Machine-learning estimates, not calculations

Task: estimate the estimated hybrid DFT (HSE06) result for Co$_{i}$ migration in ordered zinc-blende Si$_{0.5}$Ge$_{0.5}$ (neutral charge state).
Answer: migration barrier 0.38 eV

Task: estimate the ML-predicted DFT (r2SCAN) result for Mo$_{i}$ migration in wurtzite zinc oxide (3+ charge state).
Answer: migration barrier 1.25 eV

Task: estimate the ML-predicted DFT (r2SCAN) result for As$_{i}$ migration in garnet YAG (1+ charge state).
Answer: migration barrier 0.77 eV

Q: What does surrogate DFT (r2SCAN) give for the Se–vacancy pair moving on the Si sublattice in fluorite-type nickel disilicide?
A: The migration barrier is 1.64 eV.